Al3NiFe3Mn (space group R-3m, rhombohedral), neutral vacancy on the iron sublattice, Fe-rich growth conditions
functional: ML-DFT (r2SCAN)
E_f: 0.58 eV

(015)-oriented K8As2Po surface (space group Immm, orthorhombic)
functional: ML-r2SCAN+rVV10
ionization potential (IP): 1.91 eV